Estimated by a model fitted to DFT

Formula, Method, Remark, Result
cubic boron nitride (100) covered by tetragonal Ir₃Si(001), ML-estimated r²SCAN+rVV10, this method failed a lab check: work of separation, separation work 4.12 J/m2
R-3 CaPdF6(01-12) on Cm AlGa3N4(010) [wurtzite (11-20)], ML-estimated r²SCAN+rVV10, -, separation work 1.45 J/m2
monoclinic AlWO₄(20-1) covered by MAX-phase V₂GaC(10-10), ML-estimated r²SCAN+rVV10, this method failed a lab check: work of separation, separation work 1.73 J/m2
hexagonal vanadium diboride (10-11) covered by face-centered cubic nickel(100), ML-estimated r²SCAN+rVV10, -, separation work 4.3 J/m2
rock-salt nickel oxide (100) covered by orthorhombic K₂PtS₂(011), ML-estimated r²SCAN+rVV10, -, separation work 0.58 J/m2
Fm-3m Au(110) on Cmc21 BaZnF4(010), ML-estimated r²SCAN+rVV10, this method failed a lab check: work of separation, separation work 0.48 J/m2
rhombohedral Ti₈C₅(01-12) covered by hexagonal magnesium(10-11), ML-estimated r²SCAN+rVV10, -, separation work 2.28 J/m2
NiAl(110) on TiAl-ended Ti3AlN(001) (antiperovskite structure), ML-estimated r²SCAN+rVV10, "this method has passed no lab check, and failed one on pairs that react", ideal work of separation (W_sep) 3.01 J/m2
Fm-3m Rh(100) on Fm-3m Li2Te(111), ML-estimated r²SCAN+rVV10, this method failed a lab check: work of separation, separation work 1.46 J/m2
trigonal SrZn₂P₂(10-11) covered by tetragonal Hf₃Te₂(001), ML-estimated r²SCAN+rVV10, this method failed a lab check: work of separation, separation work 0.38 J/m2
orthorhombic diniobium carbide (100) covered by tetragonal molybdenum dioxide (101), ML-estimated r²SCAN+rVV10, -, separation work 3.75 J/m2
orthorhombic tetraindium triselenide (010) covered by tetragonal Zr₂Ni(101), ML-estimated r²SCAN+rVV10, this method failed a lab check: work of separation, separation work 1.99 J/m2
cobalt(0001)/β-silicon nitride-type silicon nitride (10−10) interface, ML-estimated r²SCAN+rVV10, this method failed its lab check, ideal work of separation (W_sep) 2.56 J/m2
perovskite lanthanum rhodate (001) covered by trigonal Co₂AlSi₂(11-20), ML-estimated r²SCAN+rVV10, this method failed a lab check: work of separation, separation work 2.74 J/m2
P4/mmm TiAl(101) on R-3m CuAlO2(01-12), ML-estimated r²SCAN+rVV10, this method failed a lab check: work of separation, separation work 1.69 J/m2
β-Mo₂N(100) covered by MoSi2-type TaNi₂(110), ML-estimated r²SCAN+rVV10, -, separation work 4.18 J/m2
D022 NbGa₃(001) covered by hexagonal zinc(0001), ML-estimated r²SCAN+rVV10, -, separation work 2.19 J/m2
α-Ga(100) covered by tetragonal dimolybdenum boride (101), ML-estimated r²SCAN+rVV10, -, separation work 3.38 J/m2
Fm-3m Co2MnSn(111) on I222 Ag2BaSnSe4(010), ML-estimated r²SCAN+rVV10, this method failed a lab check: work of separation, separation work 2.11 J/m2
cobalt aluminide (110)/cobalt monosilicide (001) interface, ML-estimated r²SCAN+rVV10, "this method has passed no lab check, and failed one on pairs that react", ideal work of separation (W_sep) 3.6 J/m2
Cmmm BiTi8O7(010) on P4/nmm PbClF(001), ML-estimated r²SCAN+rVV10, this method failed a lab check: work of separation, separation work 0.77 J/m2
cubic cadmium sulfide (110) covered by cubic Nb₃Pt(110), ML-estimated r²SCAN+rVV10, this method failed a lab check: work of separation, separation work 2.49 J/m2
R-3m RbNdS2(10-11) on I4/mmm La2O2Te(102), ML-estimated r²SCAN+rVV10, -, separation work 0.62 J/m2
half-Heusler TmNiSb(100) covered by tetragonal magnesium fluoride (110), ML-estimated r²SCAN+rVV10, -, separation work 0.9 J/m2
orthorhombic Bi₂TeO₅(100) covered by cubic potassium magnesium fluoride (100), ML-estimated r²SCAN+rVV10, -, separation work 0.73 J/m2
face-centered cubic nickel(100) covered by tetragonal diiron boride (001), ML-estimated r²SCAN+rVV10, -, separation work 5.48 J/m2
hexagonal titanium(10-10) covered by rhombohedral LiPb(11-20), ML-estimated r²SCAN+rVV10, -, separation work 2.16 J/m2
Fm-3m NdTe(100) on Cc Cu2GeS3(010), ML-estimated r²SCAN+rVV10, this method failed a lab check: work of separation, separation work 1.23 J/m2
cubic strontium titanate (100) covered by B20 PdGa(100), ML-estimated r²SCAN+rVV10, this method failed a lab check: work of separation, separation work 1.01 J/m2
Ti(0001) on PbO(001) (litharge structure), ML-estimated r²SCAN+rVV10, this method failed a lab check: a work of adhesion's change between two substrates, ideal work of separation (W_sep) 0.89 J/m2
orthorhombic silicon diselenide (100) covered by trigonal tantalum hemicarbide (01-11), ML-estimated r²SCAN+rVV10, this method failed a lab check: work of separation, separation work 1.87 J/m2
P6/mmm ZrB2(0001) on P63/mmc YSF(0001), ML-estimated r²SCAN+rVV10, this method failed a lab check: work of separation, separation work 1.43 J/m2